{"compound": "monoclinic Li₇AlNb₂O₁₀", "space_group": "P2/c, monoclinic", "method": "ML-DFT-HSE06", "predicted electronic band gap [eV]": 5.22}
{"compound": "cubic AcTlO₃", "space_group": "Pm3̄m, cubic", "method": "ML-DFT-HSE06", "predicted electronic band gap [eV]": 1.10}
{"compound": "Sr2MnO4", "space_group": "P21/c", "method": "ML-DFT-HSE06", "predicted electronic band gap [eV]": 2.72}
{"compound": "triclinic C₂₄H₃₆CdN₂O₈", "space_group": "P1, triclinic", "method": "ML-DFT-HSE06", "predicted electronic band gap [eV]": 4.88}
{"compound": "Sc5S3", "space_group": "I4/mcm", "method": "ML-DFT-HSE06", "predicted electronic band gap [eV]": 0.00}
{"compound": "tetragonal CoCuCdSiTe₄", "space_group": "I4̄, tetragonal", "method": "ML-DFT-HSE06", "predicted electronic band gap [eV]": 1.33}
{"compound": "In3AsP2", "space_group": "Cc", "method": "ML-DFT-HSE06", "predicted electronic band gap [eV]": 1.09}
{"compound": "Ag2CdGeSe4", "space_group": "Pmn21", "method": "ML-evGW0", "predicted electronic band gap [eV]": 1.13}
{"compound": "Sr7Ge6", "space_group": "Pnma", "method": "ML-DFT-HSE06", "predicted electronic band gap [eV]": 0.00}
{"compound": "Ba4Sb2O9", "space_group": "P63/m", "method": "ML-DD-RSH-CAM with spin-orbit coupling", "predicted electronic band gap [eV]": 6.42}
{"compound": "rhombohedral YSbCl₆", "space_group": "R3̄, rhombohedral", "method": "ML-DFT-HSE06", "predicted electronic band gap [eV]": 3.97}
{"compound": "tetragonal Rb₈Y₂Pu₃Np₃O₂₄", "space_group": "I4/mmm, tetragonal", "method": "ML-DFT-HSE06", "predicted electronic band gap [eV]": 2.28}
{"compound": "orthorhombic Na₃Zn₂Cu₂SnAu", "space_group": "Imm2, orthorhombic", "method": "ML-DFT-HSE06", "predicted electronic band gap [eV]": 0.00}
{"compound": "hexagonal CaThZn₂Ag₂O₆", "space_group": "P6₃cm, hexagonal", "method": "ML-DFT-HSE06", "predicted electronic band gap [eV]": 2.85}
{"compound": "BaCaYInTeSe3", "space_group": "P-43m", "method": "ML-HSE06 with spin-orbit coupling", "predicted electronic band gap [eV]": 1.35}
{"compound": "cubic cesium magnesium trichloride", "space_group": "Pm3̄m, cubic", "method": "ML-DFT-HSE06", "predicted electronic band gap [eV]": 5.81}
{"compound": "rhombohedral TiSnCl₆", "space_group": "R3̄, rhombohedral", "method": "ML-DFT-HSE06", "predicted electronic band gap [eV]": 1.82}
{"compound": "rhombohedral Sr₃Lu₄O₉", "space_group": "R3, rhombohedral", "method": "ML-GW (G0W0 from r2SCAN)", "predicted electronic band gap [eV]": 5.43}
{"compound": "tetragonal Cs₄Re₂O₉", "space_group": "P4/n, tetragonal", "method": "ML-DFT-HSE06", "predicted electronic band gap [eV]": 4.33}
{"compound": "triclinic Bi₄Be₅B₁₁O₂₇F", "space_group": "P1, triclinic", "method": "ML-HSE06 with spin-orbit coupling", "predicted electronic band gap [eV]": 4.94}
{"compound": "rhombohedral Sr₂Si₃O₈", "space_group": "R3̄m, rhombohedral", "method": "ML-DFT-HSE06", "predicted electronic band gap [eV]": 5.70}
{"compound": "Gd(ClO4)3·H2O", "space_group": "P-1", "method": "ML-DFT-HSE06", "predicted electronic band gap [eV]": 7.14}
{"compound": "tetragonal ScYO₂Se", "space_group": "I4mm, tetragonal", "method": "ML-DD-r2SCANH with spin-orbit coupling", "predicted electronic band gap [eV]": 3.25}
{"compound": "SiSb4Se8", "space_group": "F-43m", "method": "ML-G0W0 with spin-orbit coupling", "predicted electronic band gap [eV]": 1.02}
{"compound": "Zr24FeSi24Pt7", "space_group": "C2/m", "method": "ML-DFT-HSE06", "predicted electronic band gap [eV]": 0.00}
{"compound": "monoclinic AuAlWO₆", "space_group": "P2₁/c, monoclinic", "method": "ML-DFT-HSE06", "predicted electronic band gap [eV]": 2.90}
{"compound": "orthorhombic CsPSe₂S", "space_group": "Immm, orthorhombic", "method": "ML-DFT-HSE06", "predicted electronic band gap [eV]": 2.20}
{"compound": "LaGa4As2P7", "space_group": "P3m1", "method": "ML-DFT-HSE06", "predicted electronic band gap [eV]": 0.72}
{"compound": "monoclinic N₂F₄", "space_group": "P2₁/c, monoclinic", "method": "ML-DD-RSH-CAM", "predicted electronic band gap [eV]": 11.15}
{"compound": "triclinic TiV₃CrPt₂O₁₃", "space_group": "P1, triclinic", "method": "ML-DFT-HSE06", "predicted electronic band gap [eV]": 1.63}
{"compound": "rhombohedral sodium niobium oxide", "space_group": "R3̄c, rhombohedral", "method": "ML-DFT-HSE06", "predicted electronic band gap [eV]": 3.54}
{"compound": "trigonal Ba₂ZnTeSe₂", "space_group": "P3m1, trigonal", "method": "ML-DFT-HSE06", "predicted electronic band gap [eV]": 1.77}